Hf3NbZn8Ru2W2 (Fm-3m) was studied in ML-DFT-r2SCAN, where its electron-phonon resistivity at 300 K equals 72 μΩ cm. Within ML-DFT-PBEsol, O5Al (Pnma) is found to have an electron-phonon resistivity at 300 K of 80 μΩ cm.